compound  symmetry  functional  result
Ba$_{3}$As$_{14}$(010)/ferroelectric orthorhombic HfO$_{2}$(100) heterostructure  -  ML-r2SCAN+rVV10 with HSE06 band edges  valence band discontinuity ΔE$_{v}$ (positive if higher in Ba$_{3}$As$_{14}$) 3.11 eV
Ga$_{7}$Nb$_{5}$Y$_{21}$N$_{11}$  P$\bar{1}$  ML-GGA-PBEsol  B$_{0}$ 107 GPa